Calculated results with some random noise added

formula; space group; case; functional; remark; result
beta-N4Si3; -; H interstitial neighboring Si-site Al; approximate HSE06; -; E(0/-2) - E_VBM 4.18 eV
rhombohedral LaAlO3; R-3c; Sr on La's site next to interstitial H; approximate HSE06; -; E(0/-2) - E_VBM 4.54 eV
alpha-quartz O2Si; P3221; H interstitial neighboring a vacant O site; approximate HSE06; "v_O–H_i(+3) is lower with its parts further apart; v_O–H_i(+3) may not be converged"; E(+3/+1) - E_VBM 1.15 eV
HfO2; Pca21; Ti on Hf's site next to Y on Hf's site; approximate HSE06; -; E(0/-1) - E_VBM 0.7 eV
AlN; -; Al-site Y neighboring Al-site Y; approximate HSE06; -; E(+1/0) - E_VBM -0.27 eV
4H-CSi; -; C-site P neighboring C-site F; approximate HSE06; -; E(+1/0) - E_VBM 2.69 eV
Si; -; Au at a substitutional site; approximate HSE06; -; E(0/-1) - E_VBM 0.53 eV
monoclinic O2Zr; P21/c; Zr-site Ta neighboring O-site N; approximate HSE06; N_O–Ta_Zr(+6) may not be converged; E(+6/+5) - E_VBM 0.72 eV
monoclinic Ga2O3; -; O-site N neighboring Ga-site Mg; approximate HSE06; "Mg_Ga–N_O(+1) is lower with its parts further apart; Mg_Ga–N_O(+1) has rearranged away from the named sites; the host may rearrange around Mg_Ga–N_O(+1)"; E(+3/+1) - E_VBM 1.06 eV
rutile O2Sn; P42/mnm; H interstitial neighboring O-site N; approximate HSE06; -; E(+1/0) - E_VBM 0.02 eV
h-BN; -; B-site Si neighboring B-site Al; approximate HSE06; -; E(+1/0) - E_VBM 3.53 eV
bixbyite In2O3; Ia-3; O-site N neighboring In-site Al; approximate HSE06; "the host may rearrange around Al_In–N_O(+4); the host may rearrange around Al_In–N_O(+3)"; E(+4/+3) - E_VBM 0.75 eV
diamond-cubic Ge; Fd-3m; B on Ge's site next to S on Ge's site; approximate HSE06; -; E(+1/0) - E_VBM 0.02 eV
cubic O3Y2; -; vacant Y site; approximate HSE06; "the host may rearrange around v_Y(+2); the host may rearrange around v_Y(+1); a lower state of v_Y(+2) may be missing"; E(+2/+1) - E_VBM -0.07 eV
GaN; -; vacant N site neighboring a vacant Ga site; approximate HSE06; a lower state of v_Ga–v_N(+2) may be missing; E(+2/+1) - E_VBM 1.08 eV
diamond (C); -; S at a substitutional site; approximate HSE06; -; E(0/-1) - E_VBM 5.37 eV
HfZrO4; Pc; Ta on Hf's site next to a vacancy of Zr, an ordered alloy; approximate HSE06; "the host may rearrange around Ta_Hf–v_Zr(0); Ta_Hf–v_Zr can rearrange into a lower defect"; E(0/-1) - E_VBM 1.72 eV